| Formula | Symmetry | Functional | Estimated energy band gap [eV] |
|---|---|---|---|
| RuW17S36 | Amm2, orthorhombic | ML-HSE06+D3 | 0.77 |
| Mg2CdMoN4 | I-42m, tetragonal | ML-HSE06 | 2.92 |